Machine-learning estimates, not calculations

We ran surrogate HSE06 on the Cd_In substitutional defect paired with the Co_i defect at nearest-neighbour distance in In0.5Ga0.5As, with In and Ga in alternate (001) planes (the real alloy is mostly random) (remark: shallow levels aren't counted) and found that its +1/0 level, VBM-referenced is 0.35 eV. When the Mg_Hf-Si_O complex in monoclinic HfO2 (space group P21/c) is calculated with ML-HSE06 (remark: shallow levels aren't counted), the ε(-2/-3) above the valence band maximum is 4.1 eV. When Hf on Si's site next to Zr on Si's site in β-Si3N4 is calculated with estimated HSE06 (remark: shallow levels aren't counted), the ε(-1/-2) above the valence band maximum is 4.74 eV. When zinc substituting for silicon paired with an extra, interstitial oxygen atom in α-quartz SiO2 (space group P3221) is calculated with surrogate HSE06 (remark: shallow levels aren't counted), the thermodynamic +1/0 level above the valence band is 1.18 eV. When Mn on Ga's site next to W on Ga's site in wurtzite GaN is calculated with surrogate HSE06 (remark: shallow levels aren't counted), the transition level above valence band (+1/0) is 2.44 eV. When Ca on Ti's site next to interstitial F in rutile TiO2 is calculated with surrogate HSE06 (remark: shallow levels aren't counted), the transition level for -2/-3 relative to the VBM is 0.86 eV. We ran ML-HSE06 on substitutional Zn on the Hf site and Hf on the Zr sublattice on neighbouring sites in HfZrO4 (space group Pc) (an ordered alloy) (remark: shallow levels aren't counted) and found that its 0/-1 thermodynamic level (from VBM) is 1.08 eV. We ran ML-HSE06 on the Li_Al-O_i pair in wurtzite AlN (remark: shallow levels aren't counted) and found that its thermodynamic -2/-4 level above the valence band is 4.23 eV. When a single H interstitial paired with Zr occupying one Al site at nearest-neighbour distance in theta-Al2O3 (space group C2/m) is calculated with ML-estimated HSE06 (remark: shallow levels aren't counted), the transition level for -1/-2 relative to the VBM is 6.51 eV. When one B atom in place of a host C atom next to substitutional Pd on the C site in cubic diamond (C) is calculated with surrogate HSE06 (remark: shallow levels aren't counted), the energy of the -2/-3 transition above the valence band top is 5.23 eV. We ran ML-predicted HSE06 on substitutional Sc on the Si site next to one Al atom in place of a host C atom in 4H-SiC (remark: shallow levels aren't counted) and found that its ε(-1/-2) referenced to the valence band edge is 2.52 eV. When the Y_Zn-Cu_i complex in ZnTe (space group F-43m) is calculated with estimated HSE06 (remark: shallow levels aren't counted), the location of ε(+2/0) above the valence band edge is 1.56 eV. We ran surrogate HSE06 on substitutional Mg on the Ga site adjacent to the V_Sb defect in zinc-blende GaSb (space group F-43m) (remark: shallow levels aren't counted) and found that its ε(0/-2) − E_V is 0.56 eV. When a nearest-neighbor pair of a C_i interstitial and a Mo_Si substitution in zircon, ZrSiO4 is calculated with surrogate HSE06 (remark: shallow levels aren't counted), the +2/+1 thermodynamic level (from VBM) is 2.91 eV. When B replacing a Mg atom paired with a C atom at an interstitial site in periclase (MgO) is calculated with ML-HSE06 (remark: shallow levels aren't counted), the thermodynamic charge transition level (0/-1) from the valence band is 4.51 eV. We ran estimated HSE06 on phosphorus at a gallium site beside aluminum replacing a gallium atom in β-Ga2O3 (remark: shallow levels aren't counted) and found that its transition level above valence band (+2/0) is 3.69 eV. We ran ML-estimated HSE06 on substitutional sodium on the zinc sublattice next to titanium substituting for zinc in zinc-blende ZnS (remark: shallow levels aren't counted) and found that its thermodynamic 0/-1 level above the valence band is 2.57 eV. When Ti substituting for Zn and Nb on the Zn sublattice side by side in zinc-blende ZnSe is calculated with surrogate HSE06 (remark: shallow levels aren't counted), the transition level above valence band (+1/0) is 1.9 eV. We ran estimated HSE06 on Ga on Sn's site next to Ge on Sn's site in rutile SnO2 (space group P42/mnm) (remark: shallow levels aren't counted) and found that its ε(0/-1) − E_V is 0.93 eV. When the Ag_Zn-Cu_Zn pair in B4 ZnO is calculated with ML-HSE06 (remark: shallow levels aren't counted), the thermodynamic +1/0 level above the valence band is 0.27 eV. When a Ca_In substitution next to a Ge_In substitution in bixbyite In2O3 is calculated with estimated HSE06 (remark: shallow levels aren't counted), the +1/0 charge-state transition energy above the VBM is 0.47 eV. We ran ML-HSE06 on the Y_Ge-H_i complex in argutite (GeO2) (remark: shallow levels aren't counted) and found that its ε(+1/0) referenced to the valence band edge is 0.35 eV. We ran surrogate HSE06 on a complex of the N_i defect and a single P atom replacing O at nearest-neighbour separation in InGaZnO4 (space group P2/m) (an ordered alloy) (remark: shallow levels aren't counted) and found that its (0/-2) level measured from the valence band maximum is 2.87 eV. We ran estimated HSE06 on Al on B's site next to Re on B's site in h-BN (remark: shallow levels aren't counted) and found that its ε(+1/0) − E_V is 3.06 eV.